Machine-learning estimates, not calculations

With ML-predicted r2SCAN+rVV10, we obtain for a film of NiSb₂(101) (Pnnm) on PrOBr(001) (P4/nmm) (remark: this method failed a lab check: work of separation) a work of separation of 0.2 J/m².
Calculations on P42/mnm RuO2(101) on Fm-3m BaS(100) with ML-predicted r2SCAN+rVV10 (remark: this method failed a lab check: work of separation) yield a work of separation of 1 J/m².
With ML-predicted r2SCAN+rVV10, we obtain for a film of ZrSi(001) (Cmcm) on Sc₃InN(110) (Pm-3m) a work of separation of 2.1 J/m².
Calculations on a film of NbN(10-11) (P-6m2) on PdCoO₂(01-12) (R-3m) with ML-predicted r2SCAN+rVV10 yield a work of separation of 3.5 J/m².